| Compound | Method | Remark | Conduction band lineup (second layer measured from the first layer) [eV] |
|---|---|---|---|
| Hg0.3125Zn0.6875Se0.375Te0.625/AlSb, (001) orientation, at the in-plane lattice constant of ZnTe | ML-HSE06 + spin-orbit coupling | this method failed a lab check | 0.84 |
| In0.0625Al0.9375Sb/In0.1875Al0.8125As0.8125Sb0.1875, (001) orientation, at the in-plane lattice constant of Zn0.125Cd0.875Se | ML-HSE06 + spin-orbit coupling | this method failed a lab check | -0.26 |